| Compound | Space group | System | Functional | Energy to exchange two nearby atoms [eV] |
|---|---|---|---|---|
| Sc3TaC2 | R-3m | C and Ta on each other's sites, charge: 0 | ML-DFT-r2SCAN | 8.48 |
| hexagonal Cu2AlC | P6_3/mmc | single Al ↔ Cu site swap, charge: 0 | ML-DFT-r2SCAN | 1.41 |
| tetragonal La7Co2Si3Ni7Ge7 | P4/nmm | single Ge ↔ Ni site swap, charge: 0 | ML-DFT-r2SCAN | 1.08 |
| LiSmSi | Pnma | Sm and Si on each other's sites, charge: 0 | ML-DFT-r2SCAN | 4.62 |
| orthorhombic LaPt2Al | Pmma | single Al ↔ Pt site swap, charge: 0 | ML-DFT-r2SCAN | 1.38 |
| triclinic BaCdAg2B2O6 | P1 | single Cd ↔ Ag site swap, charge: 0 | ML-DFT-r2SCAN | 0.63 |
| rhombohedral GdGaO3 | R-3c | single Ga ↔ Gd site swap, charge: 0 | ML-DFT-r2SCAN | 3.04 |
| orthorhombic LaZnAl | Pnma | single Al ↔ Zn site swap, charge: 0 | ML-DFT-r2SCAN | 0.08 |
| tetragonal Cu2ZnHgS4 | I-4 | single Cu ↔ Zn site swap, charge: 0 | ML-DFT-r2SCAN | 0.03 |
| orthorhombic Y2Fe2Ir3B4 | Fmmm | single Y ↔ B site swap, charge: 0 | ML-DFT-r2SCAN | 4.86 |
| rhombohedral NaHF2 | R-3m | single Na ↔ H site swap, charge: 0 | ML-DFT-r2SCAN | 1.26 |
| tetragonal CaRhPdGe2 | I-4m2 | single Ge ↔ Rh site swap, charge: 0 | ML-DFT-r2SCAN | 1.47 |
| trigonal ZnTe | P3_221 | single Zn ↔ Te site swap, charge: 0 | ML-r²SCAN+rVV10 | 4.11 |
| NaCuPaSe3 | Cmcm | Na and Pa on each other's sites, charge: 0 | ML-DFT-r2SCAN | 1.82 |
| monoclinic AgAsO2 | C2 | single Ag ↔ As site swap, charge: 0 | ML-r²SCAN+rVV10 | 2.18 |
| rhombohedral Sc4Co3Ga | R-3m | single Ga ↔ Co site swap, charge: 0 | ML-DFT-r2SCAN | 0.10 |
| SrCuSn | P63mc | Cu and Sn on each other's sites, charge: 0 | ML-DFT-r2SCAN | 1.02 |
| cubic ZnAl2O4 | Fd-3m | single Al ↔ Zn site swap, charge: 0 | ML-DFT-r2SCAN | 0.87 |
| La2Rh6Ge3 | P-62m | Ge and Rh on each other's sites, charge: 0 | ML-DFT-r2SCAN | 1.53 |
| tetragonal Mg3Sc3BiTe5 | P-4m2 | single Mg ↔ Bi site swap, charge: 0 | ML-DFT-r2SCAN | 1.69 |
| C15 MgCu2 | - | single Cu ↔ Mg site swap, charge: 0 | ML-DFT-r2SCAN | 1.15 |
| orthorhombic Ca2TiO4 | Pnma | single Ca ↔ Ti site swap, charge: 0 | ML-DFT-r2SCAN | 3.02 |
| monoclinic ScHf2NbN4 | P2/m | single Hf ↔ Nb site swap, charge: 0 | ML-DFT-r2SCAN | -0.32 |
| cubic InMo4S8 | F-43m | single In ↔ Mo site swap, charge: 0 | ML-DFT-r2SCAN | 3.39 |